Surrogate-model predictions

θ-aluminum(III) oxide [C2/m, monoclinic], complex formed by a missing O atom and a Cr interstitial defect | ML-estimated HSE | pair binding energy (v_O[+2] + Cr_i[+2] → (v_O-Cr_i)[+4], energy cost of separating the pair) -1.51 eV
HfO2 [Pca21], Ca on Hf's site next to Lu on Hf's site | ML-HSE | pair binding energy (neutral defects, energy cost of separating the pair) 0.66 eV